## HfNbO4 [P2/c]
ML-HSE06 results
electronic permittivity: 5.33

## BaGe2K2O6 [R-3m], (01-18) surface plane
ML-r²SCAN+rVV10 results
ionization energy: 4.85 eV

## Ag2Mg3Cl8 [C2/m], (10-1) surface
ML-r²SCAN+rVV10 results
ionization energy: 6.98 eV

## Pb16SbZr12Ti3O48 [P1], (110) surface
ML-r2SCAN results
surface energy: 0.93 J/m2

## interface between Zn(0001) and rutile-structured GeO2(101)
ML-r²SCAN+rVV10 with HSE06 band edges results
electron barrier: 0.27 eV

## Bi (elemental bismuth) [R-3m], isolated Ge solute atom
ML-r²SCAN+rVV10 results
heat of solution from its element: 0.67 eV

## MgO8SrW2 [I-4m2]
ML-r2SCAN results
mean electron effective mass: 1.27 m_e

## Sc4Y3Al [P4/mmm], neutral Y vacancy, Y-rich
ML-r2SCAN results
formation energy: 1.72 eV

## a-Si0.6Ga0.4O1.8/Si insulator-semiconductor interface
ML-r²SCAN with hybrid band edges results
remark: a learned potential made the glass; this method failed a lab check
electron barrier: 1.29 eV

## SrAl2O(BO3)2 [P-1]
ML-r2SCAN results
electronic permittivity: 2.43

## Ga5Si3 [I4/mcm]
ML-r2SCAN results
phonon-limited resistivity at 300 K: 24.3 μΩ cm

## HNa3Te [P6_3/mmc]
ML-r2SCAN results
mean electron effective mass: 0.46 m_e

## IrRh3Si4Sr2 [P-4m2]
ML-r2SCAN results
estimated band gap: 0.00 eV

## HfP (hafnium monophosphide) [P6_3/mmc], (20-21) surface plane
ML-r2SCAN results
surface energy: 1.57 J/m2

## a-As2O5/4H-SiC insulator-semiconductor interface
ML-r²SCAN with hybrid band edges results
remark: a learned potential made the glass; this method failed a lab check
electron barrier: 0.67 eV

## YThH2AuSe3 [P212121]
ML-r2SCAN results
mean electron effective mass: 1.56 m_e

## amorphous nickel-hafnium-zirconium (61 at.% Ni, 20 at.% Hf and 19 at.% Zr)
ML-r2SCAN results
remark: a learned potential made the glass; the modulus is about 15% above a fully relaxed glass's
Young's modulus: 103 GPa

## IrB on GaN(000-1)
ML-r2SCAN results
interface energy: 1.43 J/m²

## YPd4Si2 [P42/mnm], (211) surface
an ML model of the study of adsorption in HSE06 (starting from r²SCAN's structures) results
adsorption energy of N by HSE06: -0.26 eV

## InLuO3 [P2_1/c]
ML-r2SCAN results
mean electron effective mass: 0.36 m_e

## Au3In on O-terminated diamond(110)
ML-r2SCAN results
interface energy: 1.96 J/m²

## SiBN:H glass (21 at.% Si, 27 at.% B, 10 at.% N and 42 at.% H, density 1.978 g/cm³)
ML-r²SCAN+rVV10 results
remark: a learned potential made the glass
Young's modulus: 95 GPa

## Ba3TaAs3O [Pnma]
ML-r2SCAN results
remark: without LO-TO splitting
highest zone-center phonon frequency: 672 cm-1

## Fm-3m Cs2PtCl6(111) on P-4m2 Ga2AsP(100) [zincblende (110)]
ML-r²SCAN+rVV10 with HSE06 band edges results
valence offset (film less substrate): -2.22 eV